Machine-learning estimates, not calculations

With surrogate r²SCAN+rVV10, we obtain for ThGe(100) on a SrF2(110) substrate (remark: this method failed a lab check: work of separation) an interface separation energy of 0.66 J m-2. With surrogate r²SCAN+rVV10, we obtain for MgAg(100) on a KInTe2(211) substrate (remark: this method failed a lab check: work of separation) an interface separation energy of 0.84 J m-2. Calculations on Ta3AlC2(0001) on a Te2O5(100) substrate with surrogate r²SCAN+rVV10 (remark: this method failed a lab check: work of separation) yield an interface separation energy of 4.26 J m-2. Calculations on a Pd(001)/Al-terminated Ti2AlC(0001) (211 MAX type) stack with surrogate r²SCAN+rVV10 (remark: this method has passed no lab check, and failed one on pairs that react) yield a work of interfacial separation per unit area of 5.14 J m-2.